Surrogate-model predictions

crystal; symmetry; case; functional; remark; result
CaF2; Fm-3m, #225; Mn in an interstitial position next to Cr in an interstitial position; ML-predicted HSE; -; pairing energy (positive = bound) for Fermi energy at mid-gap 0.13 eV
monoclinic HfO2; P2_1/c, #14; H in an interstitial position next to a Zr-on-Hf substitution; ML-predicted HSE; -; pairing energy (positive = bound) for Zr_Hf⁰ + H_i⁻ ⇌ (Zr_Hf–H_i)⁻ 0.11 eV
wurtzite AlN; P6_3mc, #186; Mg-on-Al substitution next to a Cl-on-N substitution; estimated HSE; shallow levels aren't counted; (0/+) donor level above the valence band 5.26 eV
zinc blende InP; -; Zn-on-In substitution next to a Ta-on-In substitution; ML-estimated HSE; -; pairing energy (positive = bound) for Ta_In²⁺ + Zn_In⁻ ⇌ (Ta_In–Zn_In)⁺ 0.59 eV
cubic Y2O3; Ia-3, #206; F in an interstitial position next to a Cd-on-Y substitution; ML-HSE; -; pairing energy (positive = bound) for neutral defects 0.78 eV
bromellite (BeO); -; In-on-Be substitution next to a B-on-Be substitution; estimated HSE; shallow levels aren't counted; (3-/2-) triple acceptor level above the valence band 8.36 eV
rock salt MgO; -; O monovacancy next to a Nb-on-Mg substitution; ML-predicted HSE; shallow levels aren't counted; (3+/4+) transition level below the conduction band 4.85 eV
antiferrodistortive SrTiO3; -; Lu-on-Sr substitution next to a La-on-Sr substitution; ML-predicted HSE; -; pairing energy (positive = bound) for Fermi level at the host's own trapped hole's level -0.18 eV
diamond cubic Si; -; Mn in an interstitial position next to Mg at a substitutional site; surrogate HSE; -; pairing energy (positive = bound) for Mg_Si⁻ + Mn_i⁺ ⇌ (Mg_Si–Mn_i)⁰ 2.05 eV
CuAu-type InGaAs2; -; Cl in an interstitial position next to a La-on-Ga substitution, an ordered alloy; estimated HSE; shallow levels aren't counted; (-/+) transition level above the valence band 0.41 eV
β-Ga2O3; C2/m, #12; Ta-on-Ga substitution next to a N-on-O substitution; estimated HSE; shallow levels aren't counted; (+/2+) double donor level above the valence band 1.03 eV
wurtzite GaN; P63mc; interstitial Mn next to interstitial O; surrogate HSE; shallow levels aren't counted; (-/0) acceptor level above the valence band 2.68 eV
anatase TiO2; I41/amd; S on O's site next to Sr on Ti's site; ML-estimated HSE; -; pairing energy (positive = bound) for S_O⁰ + Sr_Ti²⁻ ⇌ (S_O–Sr_Ti)²⁻ 0.02 eV
Cu2O; Pn-3m, #224; interstitial Zn diffusion, cuprite, +2 charge state; ML-estimated r²SCAN; -; migration barrier 0.32 eV
HfZrO4; Pc, #7; Be in an interstitial position next to an As-on-Hf substitution, an ordered alloy; ML-HSE; shallow levels aren't counted; (+/3+) transition level above the valence band 2.98 eV
2H-WSe2; -; Ti-on-W substitution next to a Ge-on-W substitution; estimated HSE; -; pairing energy (positive = bound) for Ge_W⁻ + Ti_W⁻ ⇌ (Ge_W–Ti_W)²⁻ -0.17 eV
2H-MoS2; P63/mmc; Ta on Mo's site next to Y on Mo's site; estimated HSE; -; pairing energy (positive = bound) for Ta_Mo⁻ + Y_Mo²⁻ ⇌ (Ta_Mo–Y_Mo)³⁻ -0.87 eV
cassiterite (SnO2); -; O self-interstitial next to a Fe-on-Sn substitution; surrogate HSE; -; pairing energy (positive = bound) for neutral defects 0.62 eV
zinc-blende GaAs; F-43m; Ag on Ga's site next to Te on As's site; surrogate HSE; -; pairing energy (positive = bound) for Fermi energy at mid-gap 0.83 eV
ZrO2; P4_2/nmc, #137; migration of the Ca_Zr–V_Zr pair, tetragonal, -6 charge state; surrogate r²SCAN; -; migration barrier 2.92 eV
ceria (CeO2); -; N in an interstitial position next to a Na-on-Ce substitution; estimated HSE; shallow levels aren't counted; (2+/3+) triple donor level above the valence band 0.45 eV
4H-SiC; -; Ge-on-C substitution next to a Be-on-Si substitution; ML-estimated HSE; shallow levels aren't counted; (0/+) donor level above the valence band 0.44 eV
InGaZnO4; P2/m, #10; Si-on-In substitution next to a Fe-on-Ga substitution, an ordered alloy; estimated HSE; -; pairing energy (positive = bound) for Fe_Ga⁰ + Si_In⁺ ⇌ (Fe_Ga–Si_In)⁺ 0.1 eV
zinc blende GaP; F-43m, #216; Ga monovacancy next to a Ca-on-Ga substitution; ML-estimated HSE; shallow levels aren't counted; (3-/2-) triple acceptor level above the valence band 1.25 eV
diamond-cubic Ge; Fd-3m; Al on Ge's site next to Be on Ge's site; surrogate HSE; -; pairing energy (positive = bound) for Al_Ge⁻ + Be_Ge²⁻ + h⁺ ⇌ (Al_Ge–Be_Ge)²⁻ -0.45 eV
α-quartz SiO2; P3_221, #154; Na-on-Si substitution next to a N-on-O substitution; ML-HSE; shallow levels aren't counted; (2-/-) double acceptor level above the valence band 4.41 eV
Nb; Im-3m; Ba migration by the vacancy mechanism, bcc, on Nb's site, paired with a vacancy of Nb; surrogate r²SCAN; -; migration barrier 1.47 eV
CdTe; F-43m, #216; interstitial Hf diffusion, zinc-blende, +4 charge state; ML-predicted HSE; -; migration barrier 1.53 eV
α-Al2O3; R-3c; Ba on Al's site next to Ge on Al's site; ML-estimated HSE; -; pairing energy (positive = bound) for Fermi energy at mid-gap 0.81 eV
sinoite (Si2N2O); -; Sr-on-Si substitution next to an I-on-N substitution; ML-HSE; -; pairing energy (positive = bound) for Fermi energy at mid-gap 3.56 eV
α-quartz GeO2; -; Fe-on-Ge substitution next to a Ca-on-Ge substitution; surrogate HSE; -; pairing energy (positive = bound) for Ca_Ge⁺ + Fe_Ge⁺ ⇌ (Ca_Ge–Fe_Ge)²⁺ 0.97 eV
BN; F-43m; Ga on B's site next to Mo on B's site; ML-estimated HSE; shallow levels aren't counted; (+/2+) double donor level above the valence band 2.04 eV